Estimated by a model fitted to DFT

[ML-HSE06] monoclinic HfO2, extra Co atom between lattice sites and Ag at a site normally held by Hf side by side (remark: shallow levels aren't counted): +1/0 transition level relative to the CBM (downward) = 4.48 eV
[surrogate HSE06] wurtzite AlN (P63mc), Mn on Al's site next to interstitial H (remark: shallow levels aren't counted): 0/-2 transition level relative to the CBM (downward) = 1.52 eV
[surrogate HSE06] cubic diamond (C), Sb_C substitutional defect directly beside S on the C sublattice (remark: shallow levels aren't counted): depth of the +3/+2 level below the CBM = 4.34 eV
[surrogate HSE06] zircon-type HfSiO4, nearest-neighbour pair of the La_Hf substitutional defect and one N atom in place of a host O atom (remark: shallow levels aren't counted): +4/+3 level below the conduction band minimum = 6.06 eV
[surrogate HSE06] cubic Y2O3 (Ia-3), F_O-La_Y pair (remark: shallow levels aren't counted): E_C − ε(0/-1) = 0.58 eV